Estimates from a network trained on simulations for real and hypothetical materials:

monoclinic CrNbO5 (space group P21/m, no. 11)
functional: ML-r²SCAN+U and HSE06
electronic polarizability: 12.4 Å³ per formula unit

KBa2AlTe4 (space group Pnma)
functional: ML-r²SCAN and r²SCAN+rVV10
electronic polarizability: 44.1 Å³ per formula unit

rhombohedral Sr8Cu4Te2IBr3O6 (space group R-3m, no. 166)
functional: ML-HSE06
electronic polarizability: 57.7 Å³ per formula unit

triclinic Ag4YF7 (space group P-1, no. 2)
functional: ML-r2SCAN
electronic polarizability: 18.5 Å³ per formula unit

cubic BeRh2Se4 (space group Fd-3m, no. 227)
functional: ML-HSE06
electronic polarizability: 25.6 Å³ per formula unit

tetragonal Er2FePtSb2 (space group I-42d, no. 122)
functional: ML-r2SCAN
electronic polarizability: 26.7 Å³ per formula unit

MgSnAs2 (space group I-42d)
functional: ML-HSE06
electronic polarizability: 19.6 Å³ per formula unit

monoclinic Sr2Ga2GeO8 (space group C2/m, no. 12)
functional: ML-r2SCAN
electronic polarizability: 19.0 Å³ per formula unit

orthorhombic LiInTeS (space group I212121, no. 24)
functional: ML-r²SCAN and r²SCAN+rVV10
electronic polarizability: 15.9 Å³ per formula unit

BaSb2C4O12 (space group C2/c)
functional: ML-HSE06
electronic polarizability: 23.9 Å³ per formula unit

trigonal RbCoTe2 (space group P-3m1, no. 164)
functional: ML-r²SCAN and r²SCAN+rVV10
electronic polarizability: 21.0 Å³ per formula unit

monoclinic Al7AgAs4Se2O23 (space group Cc, no. 9)
functional: ML-r2SCAN
electronic polarizability: 40.0 Å³ per formula unit

cubic HfN2O7 (space group Pa-3, no. 205)
functional: ML-HSE06
electronic polarizability: 11.6 Å³ per formula unit

triclinic Na2Cu3Ge4O12 (space group P-1, no. 2)
functional: ML-HSE06
electronic polarizability: 25.7 Å³ per formula unit

monoclinic Ag24NbP7Se32 (space group Cm, no. 8)
functional: ML-r²SCAN and PBEsol+U
electronic polarizability: 85 Å³ per formula unit

triclinic Co2Np2O5 (space group P-1, no. 2)
functional: ML-HSE06
electronic polarizability: 18.5 Å³ per formula unit

monoclinic MgMo3Cl7F (space group Cm, no. 8)
functional: ML-HSE06
electronic polarizability: 32.2 Å³ per formula unit

K2RbSb3Te6 (space group P-6)
functional: ML-r²SCAN and r²SCAN+rVV10
electronic polarizability: 84 Å³ per formula unit

orthorhombic InGaAs2S8 (space group P222, no. 16)
functional: ML-r²SCAN and r²SCAN+rVV10
electronic polarizability: 41.8 Å³ per formula unit

orthorhombic GdBi2O4I (space group Pbam, no. 55)
functional: ML-HSE06
electronic polarizability: 22.8 Å³ per formula unit

monoclinic CaScAlSiO6 (space group C2, no. 5)
functional: ML-r2SCAN
electronic polarizability: 11.8 Å³ per formula unit

NiCr2GeO6 (space group Pnma)
functional: ML-HSE06
electronic polarizability: 12.9 Å³ per formula unit

monoclinic Ba6PdSe5 (space group C2/m, no. 12)
functional: ML-HSE06
electronic polarizability: 60.1 Å³ per formula unit

tetragonal CdZnGe2P4 (space group I-4, no. 82)
functional: ML-r2SCAN
electronic polarizability: 31.3 Å³ per formula unit